Estimates, from a fitted model

# ML-estimated formation enthalpy [eV/atom]; ML-estimated bulk modulus [gigapascals]; ML-estimated hardness [GPa]; ML-estimated thermal conductivity λ [W/(m K)]; ML-estimated volume per atom [Å^3]
EuCoO3: -2.42, 177, 10.4, 5.9, 10.76
Dy2Zn2C2O9: -2.49, 118, 5.4, 2.2, 11.35
Pb0.8Ta0.2Se: -0.56, 41.2, 1.12, 1.8, 27.5
Y4CrCo2O12: -2.83, 148, 9.1, 2.6, 12.08
K5Al3F14 (P4/mnc): -3.61, 34.5, 1.18, 2.7, 14.48
Dy2Se3: -2.10, 71, 2.87, 1.5, 25.4
Lu2Se3: -2.02, 55, 2.87, 3.1, 27.0
CeBrO: -3.29, 53, 3.41, 2.5, 21.3
Na2Se2O7: -1.23, 30.7, 1.47, 2.0, 14.05
ZnGeO3: -1.94, 195, 9.8, 7.2, 10.09
CaTiGe3: -0.58, 75, 4.93, 13, 19.37
tetragonal Nd5Pt3 (P4/ncc, no. 130): -0.94, 72, 3.00, 4.0, 25.6
In2O2Sn: -1.24, 66, 3.09, 14, 18.69
KGeSNO7: -1.44, 34.4, 2.47, 1.9, 13.55
CuAg3Se2: -0.17, 62, 0.52, 0.28, 19.47
CdNiCl4: -1.16, 25.8, 1.11, 1.5, 22.7
CdS0.96Te0.04: -0.76, 60, 1.15, 6.8, 25.3
Sr17Cu12O29: -2.16, 110, 6.7, 2.8, 13.96
Eu2NbN3: -1.46, 129, 9.9, 4.0, 15.28
K0.3Rb0.7I: -1.70, 11.5, 0.106, 1.4, 47.9
DyZn4: -0.37, 77, 2.82, 28, 17.91
Ca2CoMoO6 (I4/m): -2.52, 146, 7.9, 2.4, 11.54
Yb9In4: -0.44, 34.1, 1.08, 2.3, 31.5
Nd2NbAgB5F27: -3.22, 22.9, 3.18, 1.2, 13.89